ML-r2SCAN predicts that the Ru(Hg) alloy at 900 K has a ΔG_seg at grain boundaries of -0.87 eV. ML-r2SCAN+rVV10 predicts that cubic ZrMo2 (110) on wurtz-kesterite Ag2ZnSiS4 (010) (remark: this method failed a lab check) has a work of separation W_sep of 2.54 J/m^2.